Please note that all values here are machine-learned estimates of the indicated method's results, not actual calculations or measurements. Some random noise has been added.

The interfacial segregation energy (energy at the preferred interface site, taking the semiconductor interior as zero) that ML-estimated r2SCAN assigns to an interface between Rh (fcc) and Ge(001) containing B substituting for Ge (remark: an idealized interface) is -0.7 eV.
Note that the ML-estimated r2SCAN minimum segregation energy (interface minus semiconductor interior, at the most favourable site) for an interface between Cd (hcp) and Si(001) containing the Fe interstitial (remark: an idealized interface) is -0.24 eV.
Modelling an interface between Ir₂Si and Ge(110) containing the Ta_i defect (remark: an idealized interface) with ML-estimated r2SCAN, one finds that the segregation energy is -4.3 eV.
The ML-estimated r2SCAN prediction for the segregation energy (energy change on moving the dopant from inside the semiconductor to its most stable interface site) of LaSi₂ on SiGe(110) with a substitutional N atom at the interface (remark: an idealized interface) is -3.97 eV.
The segregation energy per atom (most stable interface position minus a position inside the semiconductor) obtained with ML-estimated r2SCAN for a single W interstitial in the interfacial region of Er/Si(001) (remark: an idealized interface) is about -2.84 eV.
Q: What is the ML-estimated r2SCAN interfacial dopant segregation energy for a substitutional Ga atom at the buried interface of Sb (arsenic type)-covered Si(110) (remark: an idealized interface)? A: -0.5 eV.
When an interstitial Ru atom located at the Si(111)/NbB boundary (remark: an idealized interface) is treated with ML-estimated r2SCAN, the segregation energy per atom (most stable interface position minus a position inside the semiconductor) is about -2.3 eV.
The segregation energy (final minus initial energy as the dopant leaves the semiconductor interior for the best interface site) for a single Ga atom replacing Si at an interface site in the NiAl/Si(110) stack (remark: an idealized interface), according to ML-estimated r2SCAN, is about -1.1 eV.
Result for substitutional C on the Ge site at the boundary between Ge(111) and a film of Os (remark: an idealized interface), ML-estimated r2SCAN level, segregation energy (negative when the best interface site is more stable than a site inside the semiconductor): about -0.7 eV.
Evaluating the energy of segregation (dopant at the optimal interface site minus dopant in the semiconductor) for P occupying one Si site located at the Si₃Ge(001)/a-Sc₂O₃ boundary (remark: an idealized interface; a learned potential made the glass) with ML-estimated r2SCAN gives -0.7 eV.
